a-Ga–As–Te (23 at.% Ga, 19 at.% As and 58 at.% Te); ML-r2SCAN+rVV10 (remark: a learned potential made the glass); elastic modulus (E): 24.1 GPa
Co–Nb–B metallic glass (44 at.% Co, 27 at.% Nb and 29 at.% B); ML-DFT-r2SCAN (remark: a learned potential made the glass; the modulus is about 15% above a fully relaxed glass's); elastic modulus (E): 209 GPa
a-Ge–As–Te–Se (22 at.% Ge, 41 at.% As, 16 at.% Te and 21 at.% Se); ML-r2SCAN+rVV10 (remark: a learned potential made the glass); elastic modulus (E): 24.6 GPa
a-AlTiTaHfOx (Al:Ti:Ta:Hf = 45:28:20:7); ML-r2SCAN+rVV10 (remark: a learned potential made the glass); elastic modulus (E): 131 GPa
a-Si-P-O-N (cation ratio Si:P = 66:34, N/(N+O) = 0.7); ML-r2SCAN+rVV10 (remark: a learned potential made the glass); elastic modulus (E): 187 GPa
a-Ge–Sb–Te–Se (9 at.% Ge, 9 at.% Sb, 44 at.% Te and 38 at.% Se); ML-r2SCAN+rVV10 (remark: a learned potential made the glass); elastic modulus (E): 17.7 GPa
a-SiBBaOx (Si:B:Ba = 64:27:9); ML-r2SCAN+rVV10 (remark: a learned potential made the glass); elastic modulus (E): 47.4 GPa
amorphous C89H11 at 2.630 g/cm³; ML-r2SCAN+rVV10 (remark: a learned potential made the glass); elastic modulus (E): 446 GPa
Fe–La metallic glass (61 at.% Fe and 39 at.% La); ML-DFT-r2SCAN (remark: a learned potential made the glass; the modulus is about 15% above a fully relaxed glass's); elastic modulus (E): 44.2 GPa
a-Si-Y-Al-O-N (cation ratio Si:Y:Al = 45:34:21, N/(N+O) = 0.34); ML-r2SCAN+rVV10 (remark: a learned potential made the glass); elastic modulus (E): 129 GPa
a-Al–C–N (66 at.% Al, 8 at.% C and 26 at.% N, 2.488 g/cc); ML-r2SCAN+rVV10 (remark: a learned potential made the glass); elastic modulus (E): 178 GPa
a-GaLuMgOx (Ga:Lu:Mg = 41:31:28); ML-r2SCAN+rVV10 (remark: a learned potential made the glass); elastic modulus (E): 114 GPa